{"compound": "Au5Ni2F12", "space_group": "C2/m, No. 12", "method": "ML-r²SCAN+U shifted to the HSE06 gap", "photon energy hν at the 10 per micron onset of direct absorption [eV]": 1.60}
{"compound": "Sm(IO3)3", "space_group": "P21/c, No. 14", "method": "ML-r²SCAN shifted to the HSE06 gap", "photon energy hν at the 10 per micron onset of direct absorption [eV]": 5.20}
{"compound": "Ca5Tl3Mo2ClO15", "space_group": "P63, No. 173", "method": "ML-r²SCAN+U shifted to the HSE06 gap", "photon energy hν at the 10 per micron onset of direct absorption [eV]": 4.13}
{"compound": "Al7S10", "space_group": "R32", "method": "ML-r²SCAN+rVV10 shifted to the HSE06 gap", "photon energy hν at the 10 per micron onset of direct absorption [eV]": 4.76}
{"compound": "C12H12CdN2O7S", "space_group": "P-1, No. 2", "method": "ML-r²SCAN+rVV10 shifted to the HSE06 gap", "photon energy hν at the 10 per micron onset of direct absorption [eV]": 4.04}
{"compound": "AgRbUS3", "space_group": "Cmcm, No. 63", "method": "ML-r²SCAN shifted to the HSE06 gap", "photon energy hν at the 10 per micron onset of direct absorption [eV]": 2.77}
{"compound": "HScAs2O7", "space_group": "C2, No. 5", "method": "ML-r²SCAN shifted to the HSE06 gap", "photon energy hν at the 10 per micron onset of direct absorption [eV]": 6.63}
{"compound": "Na2U3O9(SeO3)", "space_group": "P21/c, No. 14", "method": "ML-r²SCAN shifted to the HSE06 gap", "photon energy hν at the 10 per micron onset of direct absorption [eV]": 4.29}
{"compound": "HgCd3Cl8", "space_group": "R-3m, No. 166", "method": "ML-r²SCAN+rVV10 shifted to the HSE06 gap", "photon energy hν at the 10 per micron onset of direct absorption [eV]": 5.07}
{"compound": "Mg5GeSb2", "space_group": "Pnma, No. 62", "method": "ML-r²SCAN+rVV10 shifted to the HSE06 gap", "photon energy hν at the 10 per micron onset of direct absorption [eV]": 1.89}
{"compound": "C24H26N4O6Mo2", "space_group": "P-1, No. 2", "method": "ML-r²SCAN+rVV10 shifted to the HSE06 gap", "photon energy hν at the 10 per micron onset of direct absorption [eV]": 3.27}
{"compound": "GaSeI", "space_group": "Pmn21", "method": "ML-r²SCAN shifted to the HSE06 gap + SOC", "photon energy hν at the 10 per micron onset of direct absorption [eV]": 3.30}
{"compound": "K6Ir2O9", "space_group": "P21/c, No. 14", "method": "ML-r²SCAN shifted to the HSE06 gap + SOC", "photon energy hν at the 10 per micron onset of direct absorption [eV]": 2.12}
{"compound": "C4H3Cl2NS", "space_group": "P21/c, No. 14", "method": "ML-r²SCAN+rVV10 shifted to the HSE06 gap", "photon energy hν at the 10 per micron onset of direct absorption [eV]": 4.37}
{"compound": "ZrSnSi2S7", "space_group": "C2, No. 5", "method": "ML-r²SCAN shifted to the HSE06 gap", "photon energy hν at the 10 per micron onset of direct absorption [eV]": 2.61}
{"compound": "Mg5Zn4O9", "space_group": "P-3m1", "method": "ML-r²SCAN+U shifted to the HSE06 gap", "photon energy hν at the 10 per micron onset of direct absorption [eV]": 5.54}